Estimated by a model fitted to DFT

## cubic CoGa(110)/orthorhombic YGe3(010) junction
surrogate r2SCAN+rVV10 results
ideal work of separation (W_sep): 2.83 J/m^2